Machine-learning estimates, not calculations

α-Al2O3, complex of a Si atom occupying an O site and Ti on the Al site by ML-estimated HSE06 (remark: shallow levels aren't counted) => energy of the -1/-2 transition below the conduction band bottom 2.02 eV
wurtzite ZnO [P63mc], Ta_Zn substitutional defect with substitutional Te on the O site as its nearest neighbour by surrogate HSE06 (remark: shallow levels aren't counted) => distance of the +3/+2 level below the conduction band 0.86 eV
monoclinic HfO2, nearest-neighbor pair of an extra, interstitial Ni atom and S substituting for O by ML-estimated HSE06 (remark: shallow levels aren't counted) => +1/0 level below the conduction band minimum 2.5 eV
beta-Si3N4 [P63/m], Cr at an interstitial site paired with the Zn_Si substitutional defect at nearest-neighbour distance by ML-HSE06 (remark: shallow levels aren't counted) => -1/-2 level below the conduction band minimum 0.81 eV